Ag(110)–1L-α-In2Se3 (octahedral In down) interface
functional: ML-r²SCAN+rVV10 with HSE06 band edges
remark: this method failed a lab check
n-type SBH: -0.57 eV

Cu(111)–1L-α-In2Se3 (octahedral In down) interface
functional: ML-r²SCAN+rVV10 with HSE06 band edges
remark: this method failed a lab check
n-type SBH: -0.49 eV

ZrN(100)–1L-WSe2 interface
functional: ML-r²SCAN+rVV10 with HSE06 band edges
remark: this method failed a lab check
n-type SBH: 0.31 eV

Ir(110)–1L-SnS interface
functional: ML-r²SCAN+rVV10 with HSE06 band edges
remark: this method failed a lab check
n-type SBH: 0.72 eV

NbS2–1L-GaSe interface
functional: ML-r²SCAN+rVV10 with HSE06 band edges
remark: this method failed a lab check
n-type SBH: 2.46 eV

As(01-12)–1L-MoSi2N4 interface
functional: ML-r²SCAN+rVV10 with HSE06 band edges
remark: this method failed a lab check
n-type SBH: 0.78 eV

monolayer WSe2 on Pt(110)
functional: ML-r²SCAN+rVV10 with HSE06 band edges
remark: this method failed a lab check
n-type SBH: 1.02 eV

NiAl(110)–1L-PtSe2 interface
functional: ML-r²SCAN+rVV10 with HSE06 band edges
remark: this method failed a lab check
n-type SBH: 1.02 eV

monolayer PtS2 on Ru(10-10)
functional: ML-r²SCAN+rVV10 with HSE06 band edges
remark: this method failed a lab check
n-type SBH: 1.60 eV

Ni(100)–1L-BiOI interface
functional: ML-r²SCAN+rVV10 with HSE06 band edges
remark: this method failed a lab check
n-type SBH: -0.52 eV

Nb2CS2–1L-ZrS3 interface
functional: ML-r²SCAN+rVV10 with HSE06 band edges
remark: this method failed a lab check
n-type SBH: 1.04 eV

Ir(100)–1L-Bi2Te3 interface
functional: ML-r²SCAN+rVV10 with HSE06 band edges
remark: this method failed a lab check
n-type SBH: -0.50 eV

W(110)–1L-InSe interface
functional: ML-r²SCAN+rVV10 with HSE06 band edges
remark: this method failed a lab check
n-type SBH: 1.05 eV

Sc(10-10)–1L-MoSi2N4 interface
functional: ML-r²SCAN+rVV10 with HSE06 band edges
remark: this method failed a lab check
n-type SBH: -0.13 eV

monolayer SnO on NbN(100)
functional: ML-r²SCAN+rVV10 with HSE06 band edges
remark: this method failed a lab check
n-type SBH: 1.36 eV

ZrSiS–1L-SnS2 interface
functional: ML-r²SCAN+rVV10 with HSE06 band edges
remark: this method failed a lab check
n-type SBH: 0.26 eV